Estimates from a network trained on simulations for possibly hypothetical materials.

Within ML-r2SCAN, a (111) slab of Sr2CaPt2 [P4/mbm] is found to have a work function φ of 2.7 eV.

Within ML-r2SCAN, a (110) slab of Hf2FeRh [Fm-3m] is found to have a work function φ of 4.2 eV.

Within ML-r2SCAN, a (151) slab of MnFe6Si [Cmmm] is found to have a work function φ of 4.5 eV.

The (101) surface of GdRu2V2 [Fddd] was studied in ML-r2SCAN, where its work function φ equals 3.6 eV.